AgMg₂InS₄ in I4̄2m, No. 121, missing In atom
functional: ML-HSE06
remark: further charges may be stable
transition level above valence band (+1/0): 0.99 eV

Ba₂Bi₂O₅ in P2₁/m, No. 11, missing O atom
functional: ML-DD-RSH-CAM
remark: further charges may be stable
transition level above valence band (+1/0): 2.66 eV

LuTaO₄ (lutetium orthotantalate) in I4₁/a, No. 88, N-on-O substitution
functional: ML-HSE06
remark: further charges may be stable
transition level above valence band (+1/0): 1.94 eV

spinel zinc cobaltite, Ni-on-Co substitution
functional: ML-HSE06
remark: further charges may be stable
transition level above valence band (+1/0): 0.66 eV

CdTe (cadmium(II) telluride) in P6₃mc, No. 186, native Cd interstitial
functional: ML-r2SCAN+rVV10 with HSE06 band edges
remark: further charges may be stable
transition level above valence band (+1/0): 1.25 eV

α-dibismuth trimolybdenum dodecaoxide, F-on-O substitution
functional: ML-HSE06
remark: further charges may be stable
transition level above valence band (+1/0): 2.91 eV

ZnGeO3 in R-3, Cl on O's site
functional: ML-r2SCAN with HSE06 band edges
remark: further charges may be stable
transition level above valence band (+1/0): 4.39 eV

MgCdO2 in Cm, N on O's site
functional: ML-HSE06
remark: further charges may be stable
transition level above valence band (+1/0): 0.71 eV

SrY₂O₄ (strontium yttrate) in Fd3̄m, No. 227, Co-on-Y substitution
functional: ML-HSE06
remark: further charges may be stable
transition level above valence band (+1/0): 0.90 eV

SrNbO₂(TeO₃)F in Pbca, No. 61, native F interstitial
functional: ML-r2SCAN with HSE06 band edges
remark: further charges may be stable
transition level above valence band (+1/0): 1.93 eV

YPdBi (yttrium palladium bismuthide) in F4̄3m, No. 216, Te-on-Bi substitution
functional: ML-HSE06
remark: further charges may be stable
transition level above valence band (+1/0): 0.20 eV

zinc-blende ZnO, N-on-O substitution
functional: ML-HSE06
remark: further charges may be stable
transition level above valence band (+1/0): 0.45 eV

AgZnPO₄ (silver zinc phosphate) in P2₁/c, No. 14, Al-on-Zn substitution
functional: ML-HSE06
remark: further charges may be stable
transition level above valence band (+1/0): 3.36 eV

Au₃ScO₆ in P1̄, No. 2, H interstitial
functional: ML-DD-RSH-CAM
remark: further charges may be stable
transition level above valence band (+1/0): 2.18 eV

mazorite (tribasic barium phosphate), F-on-O substitution
functional: ML-r2SCAN with HSE06 band edges
remark: further charges may be stable
transition level above valence band (+1/0): 4.70 eV

Na₂Se (disodium selenide) in Fm3̄m, No. 225, Mg-on-Na substitution
functional: ML-HSE06
remark: further charges may be stable
transition level above valence band (+1/0): 2.97 eV

BaSr₃Zn₃HgAs₄F₄ in P4/nmm, No. 129, missing As atom
functional: ML-r2SCAN with HSE06 band edges
remark: further charges may be stable
transition level above valence band (+1/0): 0.87 eV

Sc₄In₂O₉ in P3̄c1, No. 165, Mn-on-Sc substitution
functional: ML-HSE06
remark: further charges may be stable
transition level above valence band (+1/0): 2.15 eV

SnSeS in P3m1, Au on Sn's site
functional: ML-HSE06
remark: further charges may be stable
transition level above valence band (+1/0): 0.54 eV

MgHg3Se4 in P-43m, Br on Se's site
functional: ML-r2SCAN+rVV10 with HSE06 band edges
remark: further charges may be stable
transition level above valence band (+1/0): 0.74 eV

Ca2Pt3O8 in R-3m, La on Ca's site
functional: ML-r2SCAN with HSE06 band edges
remark: further charges may be stable
transition level above valence band (+1/0): 1.99 eV

Ag2ZnSnS4 in I-42m, Sb on Sn's site
functional: ML-HSE06
remark: further charges may be stable
transition level above valence band (+1/0): 0.88 eV

Li₂Mo₂O₇ (lithium dimolybdate) in P1̄, No. 2, native Li interstitial
functional: ML-r2SCAN with HSE06 band edges
remark: further charges may be stable
transition level above valence band (+1/0): 3.68 eV

BaSe in P63mc, interstitial Ba
functional: ML-r2SCAN+rVV10 with HSE06 band edges
remark: further charges may be stable
transition level above valence band (+1/0): 2.87 eV

Ta4Co5As5 in I-4, S on As's site
functional: ML-r2SCAN with HSE06 band edges
remark: further charges may be stable
transition level above valence band (+1/0): 1.81 eV

defect chalcopyrite HgAl₂Te₄, native Te interstitial
functional: ML-HSE06
remark: further charges may be stable
transition level above valence band (+1/0): 0.65 eV

AgVO3 in Cm, Fe on V's site
functional: ML-DD-RSH-CAM
remark: further charges may be stable
transition level above valence band (+1/0): 0.26 eV

TbPO₄ (terbium(III) phosphate) in I4₁/amd, No. 141, Zr-on-Tb substitution
functional: ML-HSE06
remark: further charges may be stable; 4f levels left out
transition level above valence band (+1/0): 5.13 eV

ordered In₀.₉₃₇₅Ga₀.₀₆₂₅N in P3m1, No. 156, native N interstitial
functional: ML-r2SCAN with HSE06 band edges
remark: further charges may be stable
transition level above valence band (+1/0): 0.87 eV

Li₅CuO₃ in P3m1, No. 156, Br-on-O substitution
functional: ML-r2SCAN with HSE06 band edges
remark: further charges may be stable
transition level above valence band (+1/0): 2.40 eV

quartz-type aluminum orthoarsenate, F-on-O substitution
functional: ML-r2SCAN with HSE06 band edges
remark: further charges may be stable
transition level above valence band (+1/0): 3.50 eV

ordered Cd₀.₂Mg₀.₈O in I4̄m2, No. 119, F-on-O substitution
functional: ML-HSE06
remark: further charges may be stable
transition level above valence band (+1/0): 3.40 eV